# Estimates from a network trained on simulations for materials that may not exist (not simulated directly)

[ML-r2SCAN+rVV10] Au15 Pd1 (space group No. 187): estimated band gap = 0.00 eV
[ML-r2SCAN] Ga2 P1 Rh8 (space group No. 71): estimated band gap = 0.00 eV